Machine-learning estimates, not calculations

the CuAu(001) [P4/mmm]/Ti$_3$InN(111) [Pm$\bar{3}$m] interface was studied in surrogate r²SCAN+rVV10, where its ideal work of separation equals 3.4 J m-2.